Surrogate-model predictions

C2/m TaAs2(10-1) on Im-3m W(100) by surrogate r²SCAN+rVV10 → work of separation 3.62 J/m²
hexagonal YSF (0001)/orthorhombic Ca3GeO (110) by surrogate r²SCAN+rVV10 → work of separation 1.61 J/m²
monoclinic TaTe2 (20-1)/hexagonal BaNiO3 (10-10) by surrogate r²SCAN+rVV10 (remark: this method failed a lab check: work of separation) → work of separation 0.36 J/m²
orthorhombic PtSi (101)/tetragonal NbP (001) by surrogate r²SCAN+rVV10 → work of separation 3.94 J/m²
P42/mnm RuO2(100) on I4/mmm In(110) by surrogate r²SCAN+rVV10 → work of separation 1.82 J/m²
Pt3Sn (111)/NaF (110) by surrogate r²SCAN+rVV10 (remark: this method failed a lab check: a work of adhesion's change between two substrates) → work of separation 0.78 J/m²
cubic Laves phase LuIr2 (111)/trigonal Ag2BaS2 (0001) by surrogate r²SCAN+rVV10 (remark: this method failed a lab check: work of separation) → work of separation 2.35 J/m²
cubic Tl2PtCl6 (100)/cubic CaO (100) by surrogate r²SCAN+rVV10 → work of separation 0.36 J/m²
P63mc CdBr2(0001) [4H polytype] on Pnma BaCO3(100) by surrogate r²SCAN+rVV10 → work of separation 0.23 J/m²
tetragonal AgGaSe2 (101)/monoclinic BaBiO3 (10-1) by surrogate r²SCAN+rVV10 → work of separation 1.03 J/m²
P63/mmc Ho(10-10) on Pm-3m YbHg(100) by surrogate r²SCAN+rVV10 → work of separation 2.51 J/m²
orthorhombic AuSn4 (110)/cubic GaN (110) by surrogate r²SCAN+rVV10 (remark: this method failed a lab check: work of separation) → work of separation 1.31 J/m²
Zr(0001) on ZnGa2O4(001) (spinel structure) by surrogate r²SCAN+rVV10 (remark: this method failed a lab check: a work of adhesion's change between two substrates) → work of separation 2.89 J/m²
R-3m LiRhO2(10-14) on C2/c SrGa4O7(100) by surrogate r²SCAN+rVV10 → work of separation 2.09 J/m²
I4/mmm Ba2ZrO4(001) on F-43m TiCoSb(110) by surrogate r²SCAN+rVV10 → work of separation 0.84 J/m²
L21 Co2FeGa (111)/orthorhombic IrSi (011) by surrogate r²SCAN+rVV10 → work of separation 4.07 J/m²
P42/mnm MoO2(101) on Cmc21 Zn2PN3(100) by surrogate r²SCAN+rVV10 (remark: this method failed a lab check: work of separation) → work of separation 2.14 J/m²
L12 TmIn3 (110)/trigonal CaIr2P2 (10-10) by surrogate r²SCAN+rVV10 (remark: this method failed a lab check: work of separation) → work of separation 2.19 J/m²
hexagonal Ru (0001)/rhombohedral Bi4Se3 (0001) by surrogate r²SCAN+rVV10 → work of separation 2.26 J/m²
L21 Co2MnSn (111)/hexagonal BeO (11-20) by surrogate r²SCAN+rVV10 (remark: this method failed a lab check: work of separation) → work of separation 1.14 J/m²
trigonal PtSe2 (0001)/ε-GaSe (0001) by surrogate r²SCAN+rVV10 (remark: this method failed a lab check: work of separation) → work of separation 0.33 J/m²
cubic KZnF3 (110)/cubic Rb2Se (110) by surrogate r²SCAN+rVV10 → work of separation 0.75 J/m²
hexagonal Cd (0001)/hexagonal MoTe2 (0001) by surrogate r²SCAN+rVV10 (remark: this method failed a lab check: work of separation) → work of separation 0.5 J/m²
Pm-3n Mo3Ge(100) on R-3m Bi2Se3(0001) by surrogate r²SCAN+rVV10 (remark: this method failed a lab check: work of separation) → work of separation 2.33 J/m²